Learned estimates of DFT results for known or invented materials (not simulated directly).

Calculations on triclinic Ho2Ni(SO4)2(TeO3)2 (P-1) with ML-r²SCAN yield an electronic permittivity of 3.37. Calculations on triclinic RbH2S3 (P1) with ML-r2SCAN and r2SCAN+rVV10 yield an electronic permittivity of 3.25. With ML-r²SCAN, we obtain for trigonal Ba3SrTa2O9 (P-3m1) an electronic permittivity by r2SCAN of 4.06. With ML-HSE, we obtain for orthorhombic MgMnZnO4 (Imma) an electronic permittivity of 4.47. Calculations on K2TiTeO6 (R3) with ML-r2SCANh yield an electronic permittivity of 3.22. Calculations on rhombohedral Al4GeS8 (R3m) with ML-HSEsol yield an electronic permittivity of 5.95. Calculations on orthorhombic TlCu2TaS4 (Ama2) with ML-HSE06, on the structure from r2SCAN+rVV10 yield an electronic permittivity in HSE06 of 5.70. Calculations on K3As4OBr6F7 (P1) with ML-HSE yield an electronic permittivity of 2.67.